Output of a DFT surrogate:

Calculations on CaBaNiO4 (space group Cmcm) (at 300 K) with ML-r²SCAN+U yield a κ_L,c of 5.3 W/(m·K).